Within ML-r2SCAN, Pt and Sr on each other's sites in Sr2PtWO6 [P21/c] (charge: 0) is found to have an energy required to interchange two atoms on nearby lattice sites of 3.8 eV.

Within ML-r2SCAN, Fe and Ru on each other's sites in FeRuO4 [P21/c] (charge: 0) is found to have an energy required to interchange two atoms on nearby lattice sites of 0.2 eV.

Within ML-r²SCAN+rVV10, the Mg–Zn antisite pair in ordered CaMg1.5Zn1.5CdS5 [I-42d] (charge: 0) is found to have an energy required to interchange two atoms on nearby lattice sites of -0.2 eV.

The In–Ta antisite pair in InTa2Se7 [C2/m] (charge: 0) was studied in ML-r²SCAN+rVV10, where its energy required to interchange two atoms on nearby lattice sites equals 1.7 eV.

Within ML-r2SCAN, Zn and Sn on each other's sites in ZnSnN2 [Pna21] (charge: 0) is found to have an energy required to interchange two atoms on nearby lattice sites of 1.1 eV.

The Sn–La antisite pair in SnLa2Ca [P4/mmm] (charge: 0) was studied in ML-r2SCAN, where its energy required to interchange two atoms on nearby lattice sites equals 1.9 eV.

Within ML-r2SCAN, the Pt–Er antisite pair in Pt4Er3 [R-3] (charge: 0) is found to have an energy required to interchange two atoms on nearby lattice sites of 3.2 eV.

Al and Fe on each other's sites in Fe4Al3B2 [P4/mmm] (charge: 0) was studied in ML-r2SCAN, where its energy required to interchange two atoms on nearby lattice sites equals 1.5 eV.

Within ML-r²SCAN+rVV10, the Ca–Ga antisite pair in GaCaTe2 [P4/mmm] (charge: 0) is found to have an energy required to interchange two atoms on nearby lattice sites of 0.0 eV.

Within ML-r2SCAN, the Fe–Al antisite pair in Al5PtFe4 [P4/mmm] (charge: 0) is found to have an energy required to interchange two atoms on nearby lattice sites of 0.7 eV.

The Sr–Sb antisite pair in Sr4Sb2O [I4/mmm] (charge: 0) was studied in ML-r²SCAN+rVV10, where its energy required to interchange two atoms on nearby lattice sites equals 7.6 eV.

Pd and Cu on each other's sites in Mg4Pd5Cu [I4cm] (charge: 0) was studied in ML-r2SCAN, where its energy required to interchange two atoms on nearby lattice sites equals 0.2 eV.

Within ML-r2SCAN, the Cd–Ge antisite pair in CdLa3GeS7 [P6_3] (charge: 0) is found to have an energy required to interchange two atoms on nearby lattice sites of 1.4 eV.

Within ML-r2SCAN, the B–Ta antisite pair in FeTa4B [P-3m1] (charge: 0) is found to have an energy required to interchange two atoms on nearby lattice sites of 5.2 eV.

As and Ni on each other's sites in BaNi2As2 [I4/mmm] (charge: 0) was studied in ML-r2SCAN, where its energy required to interchange two atoms on nearby lattice sites equals 2.9 eV.

Within ML-r2SCAN, In and Pd on each other's sites in CaPdIn [Pnma] (charge: 0) is found to have an energy required to interchange two atoms on nearby lattice sites of 1.1 eV.